At the ML-r2SCAN meta-GGA level, the Si–V antisite pair in tetragonal SiV4Se8 (I-4m2, tetragonal) (charge: 0) shows an energy to exchange two nearby atoms of 1.63 eV.